Surrogate-model predictions

At the surrogate r²SCAN+rVV10 level, R-3m KYS2(0001) on Pmn21 Ag3PSe4(010) shows a work of separation of 0.4 J m-2. At the surrogate r²SCAN+rVV10 level, the WP<sub>2</sub>(021)/Co<sub>2</sub>Si(001) interface shows a work of separation of 3.29 J m-2. At the surrogate r²SCAN+rVV10 level, Pm-3m Ni3Ge(100) on R-3c Al2O3(01-12) (remark: this method failed a lab check: work of separation) shows a work of separation of 1.96 J m-2. At the surrogate r²SCAN+rVV10 level, the Pd<sub>2</sub>Si(0001)/Na<sub>2</sub>O(111) interface (remark: this method failed a lab check: work of separation) shows a work of separation of 1.11 J m-2. According to surrogate r²SCAN+rVV10, P63/mmc Re(0001) on P63/mcm Y5Ge3(0001) has a work of separation of 3.21 J m-2. According to surrogate r²SCAN+rVV10, Pnma MoO3(100) on P63mc InN(11-20) has a work of separation of 0.44 J m-2. According to surrogate r²SCAN+rVV10, the BeO(11−20) (wurtzite structure)/Ca(111) interface (remark: this method failed a lab check: a work of adhesion's change between two substrates) has a work of separation of 0.58 J m-2. At the surrogate r²SCAN+rVV10 level, the Ga<sub>2</sub>Se<sub>3</sub>(010)/Rb<sub>2</sub>O(110) interface shows a work of separation of 1.27 J m-2.